Machine-learning estimates, not calculations

Fd-3m LaMg2(111) on P42/nmc HfO2(101) | estimated r²SCAN+rVV10 (remark: this method failed a lab check: work of separation) | work of separation: 1.5 J/m^2